Surrogate-model predictions

With estimated r2SCAN+rVV10, we obtain for the ScS(100)/LiBr(110) interface (remark: this method failed a lab check: work of separation) a work of separation W_sep of 0.39 J/m^2. Calculations on Zn(0001) on HfO2(001) (baddeleyite structure) with estimated r2SCAN+rVV10 (remark: this method failed a lab check: a work of adhesion's change between two substrates) yield a work of separation W_sep of 0.76 J/m^2. With estimated r2SCAN+rVV10, we obtain for the body-centered cubic W(100)/PdSe2(001) interface (remark: this method failed a lab check: work of separation) a work of separation W_sep of 2.84 J/m^2. With estimated r2SCAN+rVV10, we obtain for the ScB2(0001)/NaF(100) interface (remark: this method failed a lab check: work of separation) a work of separation W_sep of 0.42 J/m^2. Calculations on the Ni(111)/AcCl3(10-10) interface with estimated r2SCAN+rVV10 (remark: this method failed a lab check: work of separation) yield a work of separation W_sep of 0.66 J/m^2. Calculations on the LaMg3(110)/WC(11-20) interface with estimated r2SCAN+rVV10 yield a work of separation W_sep of 3.18 J/m^2. With estimated r2SCAN+rVV10, we obtain for the SiTe2(10-10)/Dy2O2Te(101) interface (remark: this method failed a lab check: work of separation) a work of separation W_sep of 0.58 J/m^2. Calculations on the PtCoO2(01-12)/Cu3Ge(100) interface with estimated r2SCAN+rVV10 yield a work of separation W_sep of 1.95 J/m^2. With estimated r2SCAN+rVV10, we obtain for the NbIr(101)/Ta4N5(001) interface a work of separation W_sep of 3.24 J/m^2. With estimated r2SCAN+rVV10, we obtain for the ZrRh3(110)/Sc2C(0001) interface a work of separation W_sep of 3.93 J/m^2. Calculations on the ZrRu(110)/SrCaGe(100) interface with estimated r2SCAN+rVV10 (remark: this method failed a lab check: work of separation) yield a work of separation W_sep of 1.59 J/m^2. With estimated r2SCAN+rVV10, we obtain for Pm-3m LuMg(110) on Cmcm Zr3AlN(021) a work of separation W_sep of 3.08 J/m^2. With estimated r2SCAN+rVV10, we obtain for the ScAs(100)/Ni2Si(001) interface a work of separation W_sep of 2.05 J/m^2. Calculations on the cubic La(111)/WS2(0001) interface with estimated r2SCAN+rVV10 (remark: this method failed a lab check: work of separation) yield a work of separation W_sep of 1.28 J/m^2. With estimated r2SCAN+rVV10, we obtain for the Hf(10-11)/Ni2Si(001) interface a work of separation W_sep of 5.32 J/m^2. Calculations on the Pt5Se4(001)/LaRh(010) interface with estimated r2SCAN+rVV10 yield a work of separation W_sep of 2.04 J/m^2.